Estimates, from a fitted model

Columns: ML-estimated E_g [electron volts]; ML-estimated static dielectric constant
Ba4H4BCl2 (space group P2_1/c) | 2.16, 11
Sm0.06Tb1.94O3 (samarium terbium oxide) | 4.59, 13
Rb2NaGaAs2 (rubidium sodium gallium arsenide) | 1.06, 12
Ge0.5TePb0.5 | 0.49, 35
BVTe2O8 | 2.72, 20
Sr3PdF10 | 3.04, 6.6
Ca6ZnN8 | 1.23, 12
LiI0.05Cl0.95 | 8.41, 12